Estimates for ideal, clean interfaces

Calculations on Ir(100)/Mg(0001) with surrogate r2SCAN+rVV10 yield an ideal work of separation (W_sep) of 4.5 J/m². With surrogate r2SCAN+rVV10, we obtain for Fm-3m KF(100) on F-43m AlSb(110) an ideal work of separation (W_sep) of 0.24 J/m². With surrogate r2SCAN+rVV10, we obtain for Fm-3m NiSi2(110) on I-42d CuGaS2(101) (remark: this method failed a lab check: work of separation) an ideal work of separation (W_sep) of 1.08 J/m². With surrogate r2SCAN+rVV10, we obtain for Al₄CO₄(110)/CdF₂(111) an ideal work of separation (W_sep) of 1.4 J/m². Calculations on NbAs(001)/CaIn₂P₂(0001) with surrogate r2SCAN+rVV10 (remark: this method failed a lab check: work of separation) yield an ideal work of separation (W_sep) of 2.86 J/m². Calculations on Bi₄Se₃(0001)/Nb₃Au(111) with surrogate r2SCAN+rVV10 yield an ideal work of separation (W_sep) of 2.76 J/m². With surrogate r2SCAN+rVV10, we obtain for Fe₃O₄(111)/Pt₂B(0001) an ideal work of separation (W_sep) of 3.21 J/m². With surrogate r2SCAN+rVV10, we obtain for P6/mmm TiB2(10-12) on Im-3m Cr(100) an ideal work of separation (W_sep) of 5.02 J/m². Calculations on CaCd₂As₂(0001)/hexagonal ZnS(0001)A [4H polytype] with surrogate r2SCAN+rVV10 yield an ideal work of separation (W_sep) of 0.35 J/m². Calculations on TiGa₃(001)/Bi₂Al₄O₉(010) with surrogate r2SCAN+rVV10 (remark: this method failed a lab check: work of separation) yield an ideal work of separation (W_sep) of 1.53 J/m². Calculations on Ir(100)/t-ZrO₂(100) with surrogate r2SCAN+rVV10 (remark: this method failed a lab check: work of separation) yield an ideal work of separation (W_sep) of 1.84 J/m². Calculations on I4/m Nb4N5(100) on Cmcm YSi(111) with surrogate r2SCAN+rVV10 yield an ideal work of separation (W_sep) of 2.1 J/m². Calculations on I-42d CuGaSe2(101) on F-43m LiZnP(110) with surrogate r2SCAN+rVV10 yield an ideal work of separation (W_sep) of 0.67 J/m². Calculations on AgMg(110) on top of Zr-terminated Zr₂SnC(0001) (211 MAX type) with surrogate r2SCAN+rVV10 (remark: this method has passed no lab check, and failed one on pairs that react) yield a separation work of 2.72 J/m². With surrogate r2SCAN+rVV10, we obtain for Fe(110)/ErNiSb(110) (remark: this method failed a lab check: work of separation) an ideal work of separation (W_sep) of 2.93 J/m². Calculations on ScAl₃(110)/MgAu(111) with surrogate r2SCAN+rVV10 yield an ideal work of separation (W_sep) of 2.47 J/m².